Surrogate-model predictions

At the ML-r²SCAN+rVV10 level, the I4/mcm W5Si3(101)/P4/mmm FePt(101) interface shows a W_sep of 4.25 J/m2. At the ML-r²SCAN+rVV10 level, the Pm-3m Ti3AlC(111)/Imm2 Cu2GeTe3(010) interface shows a W_sep of 2.25 J/m2.